Machine-learning estimates, not calculations

tetragonal CuAl2(101) deposited on hexagonal WN(10-10) by ML-estimated r2SCAN+rVV10 => ideal work of separation (W_sep) 1.8 J/m2